Co on 4H-SiC(000-1) was studied in ML-r2SCAN with HSE06 band edges (remark: this method failed a lab check), where its n-type SBH equals 1.35 eV.
Within ML-r2SCAN with HSE06 band edges, iridium oxide deposited on silicon (001), with Sc segregation (remark: this method failed a lab check) is found to have an n-type SBH of 0.50 eV.
Within ML-r2SCAN with HSE06 band edges, Nb3Au deposited on InAlAs2 (001) (remark: this method failed a lab check) is found to have an n-type SBH of 0.55 eV.
Within ML-r2SCAN with HSE06 band edges, ScPt on ZnO(10-10) (remark: this method failed a lab check) is found to have an n-type SBH of -0.26 eV.
Within ML-r2SCAN with HSE06 band edges, niobium diboride deposited on gallium nitride (10-10) (remark: this method failed a lab check) is found to have an n-type SBH of 0.75 eV.
Within ML-r2SCAN with HSE06 band edges, Ca5Ge3 deposited on β-Ga2O3 (001) (remark: this method failed a lab check) is found to have an n-type SBH of 0.03 eV.
HfZn2 deposited on zinc oxide (0001) was studied in ML-r2SCAN with HSE06 band edges (remark: this method failed a lab check), where its n-type SBH equals -0.94 eV.
YRh deposited on AlGaN2 (000-1) was studied in ML-r2SCAN with HSE06 band edges (remark: this method failed a lab check), where its n-type SBH equals 1.94 eV.
Within ML-r2SCAN with HSE06 band edges, hafnium nitride deposited on diamond (110) (remark: this method failed a lab check) is found to have an n-type SBH of 4.36 eV.
Within ML-r2SCAN with HSE06 band edges, MgIr2 deposited on silicon (001) (remark: this method failed a lab check) is found to have an n-type SBH of 0.58 eV.
Within ML-r2SCAN with HSE06 band edges, HfIr3 deposited on In2AsP (001) (remark: this method failed a lab check) is found to have an n-type SBH of 0.02 eV.
Within ML-r2SCAN with HSE06 band edges, Hf2Ga3 on Si(111) (remark: this method failed a lab check) is found to have an n-type SBH of 0.39 eV.
V3Sn deposited on silicon (111) was studied in ML-r2SCAN with HSE06 band edges (remark: this method failed a lab check), where its n-type SBH equals 0.35 eV.
Within ML-r2SCAN with HSE06 band edges, niobium dihydride deposited on In2AsP (110) (remark: this method failed a lab check) is found to have an n-type SBH of -0.17 eV.
Within ML-r2SCAN with HSE06 band edges, nickel deposited on O-terminated diamond (111) (remark: this method failed a lab check) is found to have an n-type SBH of 3.95 eV.
TaV2 on α-Ga2O3(0001) was studied in ML-r2SCAN with HSE06 band edges (remark: this method failed a lab check), where its n-type SBH equals 0.20 eV.